ordered Zn0.5Cd0.5O (Fm-3m); ML-DFT-HSE06; reflectance R (hν < E_g): 0.143
BaSnSi3S9 (P-6c2); ML-DFT-HSE06; reflectance R (hν < E_g): 0.142